{"compound": "Pt2Ca3Si4", "space_group": "C2/m", "method": "ML-r2SCAN", "E_f [eV atom⁻¹]": -0.89}
{"compound": "Y4C2Bi", "space_group": "R-3m", "method": "ML-r2SCAN", "plasma frequency ω_p [eV]": 2.80}
{"compound": "(100)-oriented RhBiS surface", "space_group": "P2_13", "method": "ML-r2SCAN", "IP [eV]": 4.69}
{"compound": "BaS(100) [Fm-3m] covered by Al4CO4(010) [Cmc2_1]", "method": "ML-r²SCAN+rVV10", "remark": "this method failed a lab check", "ideal work of separation (W_sep) [J m⁻²]": 0.67}
{"compound": "Ca3Sn18HPd12", "space_group": "Fddd", "method": "ML-r2SCAN", "G [GPa]": 25.7}
{"compound": "InIr5Ti4", "space_group": "I4_1/acd", "method": "ML-r2SCAN", "G [GPa]": 92}
{"compound": "melt-quenched amorphous Si0.64Al0.18Mg0.18Ox", "method": "ML-r²SCAN+rVV10", "remark": "a learned potential made the glass", "modulus of elasticity in tension [GPa]": 82}
{"compound": "Ga2SrSe2S2", "space_group": "Fddd", "system": "calculated at 300 K", "method": "ML-r²SCAN+rVV10", "isotopically pure κ_ph [W/(m K)]": 2.74}
{"compound": "InxGa1−xAs (x = 0.5)/MgS1−xSex (x = 0.5625), strained to Si (001)", "method": "ML-HSE06 + spin-orbit coupling", "remark": "this method failed a lab check", "conduction band offset (MgS0.4375Se0.5625 relative to In0.5Ga0.5As) [eV]": 0.64}
{"compound": "W2C(101) [Pbcn] contact on SrMg2N2(0001) [P-3m1]", "method": "ML-r²SCAN+rVV10 with HSE06 band edges", "remark": "this method failed a lab check", "barrier height Φ_Bn [eV]": 1.06}
{"compound": "melt-quenched amorphous Zr-Sc-Hf-O-N (cation ratio Zr:Sc:Hf = 51:25:24, N/(N+O) = 0.49)", "method": "ML-r²SCAN with HSE06's shift", "remark": "a learned potential made the glass; this method failed a lab check", "predicted Tauc gap [eV]": 3.09}
{"compound": "(011)-oriented TiGa2O2 surface", "space_group": "P2_1", "method": "ML-r2SCAN", "surface energy σ [J m⁻²]": 0.65}
{"compound": "C8H13CuN5O7", "space_group": "P-1", "method": "ML-r²SCAN+rVV10", "hole effective mass m_p* [mₑ]": 22.8}
{"compound": "melt-quenched amorphous Si0.51Ge0.27P0.22Ox", "method": "ML-r²SCAN+rVV10", "remark": "a learned potential made the glass", "volumetric mass density [g cm⁻³]": 2.71}
{"compound": "MoN on AlGaAs2(001)", "method": "ML-r²SCAN with HSE06 band edges", "remark": "this method failed a lab check", "barrier height Φ_Bn [eV]": 1.02}
{"compound": "Nb6AcS8", "space_group": "C2", "method": "ML-r2SCAN", "B_0 [GPa]": 116}
{"compound": "Bi2RuNiZr2", "space_group": "I-42d", "method": "ML-r2SCAN", "remark": "without LO-TO splitting", "highest optical phonon frequency at Γ [cm^-1]": 218}
{"compound": "Au3PtTi2", "space_group": "P4mm", "method": "ML-r2SCAN", "E_f [eV atom⁻¹]": -0.60}
{"compound": "RuCa3O5", "space_group": "P2_12_12_1", "system": "Va_Ru migration, ion charge: 2, path: the easiest", "method": "ML-HSE06 on a learned potential's paths", "diffusion barrier [eV]": 2.07}
{"compound": "Mg28O5S23", "space_group": "P-4m2", "method": "ML-r²SCAN+rVV10", "predicted band-gap energy [eV]": 3.20}
{"compound": "GaCo2Y2", "space_group": "Cmmm", "method": "ML-r2SCAN", "plasma frequency ω_p [eV]": 3.13}
{"compound": "NbN(100)/ML MoTe2 contact", "method": "ML-r²SCAN+rVV10", "rigid work of separation [J m⁻²]": 1.15}
{"compound": "ZnCuLuAs2", "space_group": "P3m1", "method": "ML-r2SCAN", "remark": "without LO-TO splitting", "highest optical phonon frequency at Γ [cm^-1]": 213}
{"compound": "In2AlSr10Ba5", "space_group": "Cm", "method": "ML-r2SCAN", "predicted band-gap energy [eV]": 0.00}
{"compound": "RuNiYb2S2O4", "space_group": "Cmm2", "method": "ML-HSE06", "predicted band-gap energy [eV]": 0.42}
{"compound": "Ga4CdO7", "space_group": "C2/c", "method": "ML-r2SCAN", "lattice contribution to the thermal conductivity at 300 K (directional average, single isotope per element, r2SCAN + BTE) [W/(m K)]": 5.3}
{"compound": "CdMg3Te4", "space_group": "P-43m", "system": "substitutional indium impurity at the cadmium site (In_Cd)", "method": "ML-HSE06", "remark": "further charges may be stable", "(+1/0) defect level above the top of the valence band [eV]": 2.37}
{"compound": "Cr4HfSi4N2", "space_group": "P1", "method": "ML-r2SCAN", "predicted band-gap energy [eV]": 0.00}
{"compound": "ZnNi3Sc3", "space_group": "Cmcm", "method": "ML-r2SCAN", "E_f [eV atom⁻¹]": -0.45}
{"compound": "As3GaN", "space_group": "R-3m", "method": "ML-HSE06", "predicted band-gap energy [eV]": 0.31}
{"compound": "Ti2AlN(0001) [P6_3/mmc] contact on Cu3TaTe4(100) [P-43m]", "method": "ML-r²SCAN+rVV10 with HSE06 band edges", "remark": "this method failed a lab check", "barrier height Φ_Bn [eV]": 0.73}
{"compound": "SnCuIr2", "space_group": "Fm-3m", "method": "ML-r2SCAN", "G [GPa]": 73}